# Learned estimates of DFT results for materials that may not exist

At the ML-r2SCAN with HSE06 band edges level, As on Si's site in SrAg2SiS4 [I222] (in the growth that favours it most) (remark: further charges may be stable) shows an energy of defect formation with the Fermi level at the gap centre of 0.87 eV.

According to ML-r2SCAN with HSE06 band edges, In_Cd in ordered Cd0.5Zn0.5S [Pna2_1] (growth conditions most conducive to defect formation) (remark: further charges may be stable) has an energy of defect formation with the Fermi level at the gap centre of -0.32 eV.

According to ML-r2SCAN with HSE06 band edges, Al_Si in TiFe2Si [Fm-3m] (growth conditions most conducive to defect formation) (remark: further charges may be stable) has an energy of defect formation with the Fermi level at the gap centre of -0.31 eV.

According to ML-r2SCAN with HSE06 band edges, V_Br in Zn8Sr16Br7ClO16 [R-3m] (growth conditions most conducive to defect formation) (remark: further charges may be stable) has an energy of defect formation with the Fermi level at the gap centre of 1.12 eV.